# Surrogate-model predictions

ML-r2SCAN+rVV10 run on Au2RuTe3 [#8], (112) facet finished: surface formation energy = 0.55 J m-2
ML-r²SCAN run on PdAu4Zn [#12], (20-1) facet finished: surface formation energy = 1.03 J m-2
ML-r²SCAN run on Sc10Tl3Sb3 [#189], (10-10) facet finished: surface formation energy = 1.17 J m-2
ML-r²SCAN run on ScZr2Zn [#99], (001) facet finished: surface formation energy = 1.44 J m-2